# ML estimates for possibly hypothetical materials

Formula & Symmetry & Theory & RI at 589 nm \\
\hline
SrAlSi5O2N7 & P1 & ML-r2SCAN shifted to the HSE06 gap & 1.92 \\
KLiCrO4 (potassium lithium chromium oxide) & P3m1 & ML-r2SCAN shifted to the HSE06 gap & 1.90 \\
Cs2BiSb2 (cesium bismuth antimonide) & Pnma & ML-r2SCAN+rVV10 shifted to the HSE06 gap & 3.11 \\
Cr2Mn4O12P & I4/m & ML-r2SCAN+U shifted to the HSE06 gap & 2.61 \\
CdBiCuSe3 (cadmium bismuth copper selenide) & P21/m & ML-r2SCAN shifted to the HSE06 gap + SOC & 4.19 \\
F2FeNbNiO4 & Pm & ML-r2SCAN+U shifted to the HSE06 gap & 2.13 \\
Cs4NaLiGa2As4 & Ibam & ML-r2SCAN+rVV10 shifted to the HSE06 gap & 3.21 \\
Ir2WO6 & P42/mnm & ML-r2SCAN+U shifted to the HSE06 gap & 3.55 \\
HfTiN4O14 & P1 & ML-r2SCAN+rVV10 shifted to the HSE06 gap & 1.80 \\
Ca3SbBr3 & Pm-3m & ML-r2SCAN+rVV10 shifted to the HSE06 gap & 2.39 \\
BaH8O8Sc2 & P-1 & ML-r2SCAN+rVV10 shifted to the HSE06 gap & 1.72 \\
CaBeTe2 (calcium beryllium telluride) & R3m & ML-r2SCAN shifted to the HSE06 gap & 2.75 \\
H6N3OP & P21/c & ML-r2SCAN+rVV10 shifted to the HSE06 gap & 1.60 \\
MgHgTe2 (magnesium mercury telluride) & Pmn21 & ML-r2SCAN+rVV10 shifted to the HSE06 gap & 3.13 \\
C7H8N2OS2 & P-1 & ML-r2SCAN+rVV10 shifted to the HSE06 gap & 2.07 \\
Li2(BF4)F & I41/amd & ML-r2SCAN shifted to the HSE06 gap & 1.345 \\
ScAg2GaS4 (scandium silver gallium sulfide) & P1 & ML-r2SCAN shifted to the HSE06 gap & 2.59 \\
Rb3Cd2Br7 & I4/mmm & ML-r2SCAN+rVV10 shifted to the HSE06 gap & 1.86 \\
B2O6Zn3 & Pnnm & ML-r2SCAN+rVV10 shifted to the HSE06 gap & 1.81 \\
ZnCoBr4 & C2221 & ML-r2SCAN+U+rVV10 shifted to the HSE06 gap & 1.92 \\
Ca2Nb2O7 & Cmcm & ML-r2SCAN shifted to the HSE06 gap & 2.14 \\
B8Nd2O15 & P2/c & ML-r2SCAN shifted to the HSE06 gap & 1.78 \\
GeIn4O4S2Se2 & P21/m & ML-r2SCAN shifted to the HSE06 gap & 2.46 \\
Li2YScSe4 (lithium yttrium scandium selenide) & P2/m & ML-r2SCAN shifted to the HSE06 gap & 2.75 \\
Ba2UNpTe6 (barium uranium neptunium telluride) & P21/c & ML-r2SCAN+rVV10 shifted to the HSE06 gap & 2.67 \\
NiS14Si2Y6 & P3 & ML-r2SCAN shifted to the HSE06 gap & 2.60 \\
FrPt2AuSe2 (francium platinum gold selenide) & C2/m & ML-r2SCAN+rVV10 shifted to the HSE06 gap & 3.34 \\
Cs2PbBr4 & I4/mmm & ML-r2SCAN shifted to the HSE06 gap + SOC & 2.10 \\
Ca3Cr2O14Se4 & C2/c & ML-r2SCAN+U shifted to the HSE06 gap & 1.88 \\
Cd8Cl48In8KRb7 & P21 & ML-r2SCAN+rVV10 shifted to the HSE06 gap & 1.77 \\
CuO14Sc2Se2Te2 & P-1 & ML-r2SCAN shifted to the HSE06 gap & 1.87 \\
LaCoN3 & C2/m & ML-r2SCAN shifted to the HSE06 gap & 3.71 \\